Predictions of a model fitted to DFT for materials that may not exist.

Formula & Space group & Case & Functional & Remark & Result \\
\hline
interface of GaAs with Al$_{0.875}$In$_{0.125}$As on a (001) AlAs$_{0.9375}$P$_{0.0625}$ substrate & - & - & ML-HSE06 + spin-orbit coupling & this method failed a lab check & electron barrier from the first layer into the second 0.1 eV \\
interface of Pb$_{0.5}$Ba$_{0.5}$SnO$_{3}$ with AgTaO$_{3}$ on a (001) LaInO$_{3}$ substrate & - & - & an ML model of a dielectric-dependent hybrid + spin-orbit coupling & this method failed a lab check & electron barrier from the first layer into the second 0.7 eV \\
AlAs(110)/ErBi interface & - & - & ML-r2SCAN with HSE06 band edges & this method failed a lab check; 4f levels left out & electron barrier 0.8 eV \\
rhombohedral RbYS$_{2}$(0001)/perovskite SrBiO$_{3}$(010) heterojunction & - & - & ML-r2SCAN+rVV10 with HSE06 band edges & - & valence offset (film less substrate) 0.5 eV \\
Pt$_{4}$FeZnCa$_{2}$ & Pmma & - & ML-r²SCAN & - & estimated band gap 0.0 eV \\
Ga$_{3}$AsSe$_{3}$ & R3m & - & ML-r2SCAN+rVV10 & - & shear modulus 32 GPa \\
amorphous C60H26Si14 at 2.154 g/cm³ & - & - & ML-r2SCAN+rVV10 & a learned potential made the glass & Young's modulus 155 GPa \\
LiK$_{7}$Te$_{12}$O$_{28}$ & P-62m & - & ML-HSE06 & - & electronic permittivity 3.5 \\
ZrMg5 & P6/mmm & - & ML-r²SCAN & - & shear modulus 35 GPa \\
Cu$_{3}$AlLa$_{2}$Sr & P-31m & - & ML-r²SCAN & - & formation energy -0.2 eV/atom \\
Lu2Zn17 & R-3m & - & ML-r²SCAN & - & plasma frequency 4.6 eV \\
amorphous Mo59Nb41 oxynitride with 35% N & - & - & ML-r2SCAN+rVV10 & a learned potential made the glass & Young's modulus 111 GPa \\
ZnMgO$_{2}$ & P3m1 & point defect Tm$_{\mathrm{Mg}}$ & an ML model of the study of a defect (r2SCAN, against HSE06's band edges, with one trapped carrier's self-interaction removed) & further charges may be stable & defect's formation energy in mid-gap, under the growth that favours it -0.2 eV \\
cubic CaO(100)/cubic Li$_{2}$S(111) heterojunction & - & - & ML-r2SCAN+rVV10 with HSE06 band edges & - & valence offset (film less substrate) -0.5 eV \\
(111)-oriented Be$_{2}$NbZr surface & Amm2 & - & ML-r²SCAN & - & surface energy 2.2 J/m2 \\
MgAgAs$_{2}$O$_{7}$ & C2 & - & ML-HSE06 & - & electronic permittivity 3.8 \\